Surrogate-model predictions

ML-estimated HSE06 gives the N interstitial [+3] in monoclinic HfO2 an activation energy for migration of 1.95 eV.
ML-HSE06 predicts that Sb at a Si site next to interstitial K in 3C-SiC in F-43m has a binding energy when E_F lies at mid-gap of -0.43 eV.
ML-predicted HSE06 gives In on Zr's site next to Sr on Zr's site in monoclinic ZrO2 in P21/c a fixed-charge binding energy (q = -1) of 0.7 eV.